Estimates for ideal, clean interfaces

P-3m1 Pr2O2S(01-11) on Pnnm OsP2(001) by ML-estimated r2SCAN+rVV10 => work per unit area to separate the interface into two free surfaces 1.24 J m⁻²
cubic ThN(100) grown on α-SrTa₂O₆(100) by ML-estimated r2SCAN+rVV10 (remark: this method failed a lab check: work of separation) => work per unit area to separate the interface into two free surfaces 1.5 J m⁻²
rhombohedral Sr₃P₂O₈(011̄2) grown on orthorhombic In₄Te₃(010) by ML-estimated r2SCAN+rVV10 => work per unit area to separate the interface into two free surfaces 0.38 J m⁻²
orthorhombic YSi(010) grown on cubic Mg₂Ge(111) by ML-estimated r2SCAN+rVV10 (remark: this method failed a lab check: work of separation) => work per unit area to separate the interface into two free surfaces 1.44 J m⁻²
β-WP₂(010) grown on bcc Mo(110) by ML-estimated r2SCAN+rVV10 => work per unit area to separate the interface into two free surfaces 3.36 J m⁻²
hexagonal Nb₃S₄(112̄0) grown on cubic LaH₂(111) by ML-estimated r2SCAN+rVV10 => work per unit area to separate the interface into two free surfaces 1.48 J m⁻²
orthorhombic Ir₂Si(010) grown on cubic RuAl(110) by ML-estimated r2SCAN+rVV10 => work per unit area to separate the interface into two free surfaces 5.11 J m⁻²
monoclinic Hf₂Te(001) grown on monoclinic HfS₃(001) by ML-estimated r2SCAN+rVV10 (remark: this method failed a lab check: work of separation) => work per unit area to separate the interface into two free surfaces 1.18 J m⁻²
Al(111)–Zr-terminated CaZrO₃(010) (orthorhombic perovskite structure) interface by ML-estimated r2SCAN+rVV10 (remark: this method failed a lab check: a work of adhesion's change between two substrates) => reversible work per unit area to separate the interface into two free surfaces 1.3 J m⁻²
I4/mmm TiAl3(101) on C2/c GdNbO4(010) by ML-estimated r2SCAN+rVV10 (remark: this method failed a lab check: work of separation) => work per unit area to separate the interface into two free surfaces 1.66 J m⁻²
L21 Co₂FeAl(110) grown on cubic YPt₃(100) by ML-estimated r2SCAN+rVV10 => work per unit area to separate the interface into two free surfaces 4.16 J m⁻²
β-Mo₂N(001) grown on tetragonal CdSiAs₂(101) by ML-estimated r2SCAN+rVV10 (remark: this method failed a lab check: work of separation) => work per unit area to separate the interface into two free surfaces 1.49 J m⁻²
tetragonal Nb₅Te₄(110) grown on β-W(100) by ML-estimated r2SCAN+rVV10 => work per unit area to separate the interface into two free surfaces 2.47 J m⁻²
orthorhombic SrCaGe(001) grown on rhombohedral RbSmS₂(0001) by ML-estimated r2SCAN+rVV10 => work per unit area to separate the interface into two free surfaces 0.66 J m⁻²
orthorhombic PtO₂(100) grown on rhombohedral SmSI(0001) by ML-estimated r2SCAN+rVV10 => work per unit area to separate the interface into two free surfaces 0.41 J m⁻²
orthorhombic SrSn(010) grown on tetragonal W₅Si₃(110) by ML-estimated r2SCAN+rVV10 => work per unit area to separate the interface into two free surfaces 1.4 J m⁻²
Mg(0001) on BaO-ended BaSnO3(001) (cubic perovskite structure) by ML-estimated r2SCAN+rVV10 (remark: this method failed a lab check: a work of adhesion's change between two substrates) => reversible work per unit area to separate the interface into two free surfaces 0.69 J m⁻²
cubic GaAs(110) grown on cubic GaP(100) by ML-estimated r2SCAN+rVV10 => work per unit area to separate the interface into two free surfaces 0.84 J m⁻²
Im-3m W(110) on Pnma BiF3(100) by ML-estimated r2SCAN+rVV10 (remark: this method failed a lab check: work of separation) => work per unit area to separate the interface into two free surfaces 1.51 J m⁻²
monoclinic Ta₂O₅(100) grown on cubic Rb₂Se(111) by ML-estimated r2SCAN+rVV10 => work per unit area to separate the interface into two free surfaces 0.33 J m⁻²
TaN(112̄0) [P6̄2m] grown on rhombohedral Y₆WO₁₂(112̄0) by ML-estimated r2SCAN+rVV10 (remark: this method failed a lab check: work of separation) => work per unit area to separate the interface into two free surfaces 1.26 J m⁻²
Ce(001)–Hf-terminated HfB₂(0001) (aluminium diboride structure) interface by ML-estimated r2SCAN+rVV10 (remark: this method has passed no lab check, and failed one on pairs that react) => reversible work per unit area to separate the interface into two free surfaces 2.95 J m⁻²
Zn(0001)–TiB(210) (FeB structure) interface by ML-estimated r2SCAN+rVV10 (remark: this method has passed no lab check, and failed one on pairs that react) => reversible work per unit area to separate the interface into two free surfaces 2.64 J m⁻²
Pm-3m ScPt(110) on P42/mnm ZnF2(101) by ML-estimated r2SCAN+rVV10 (remark: this method failed a lab check: work of separation) => work per unit area to separate the interface into two free surfaces 1.84 J m⁻²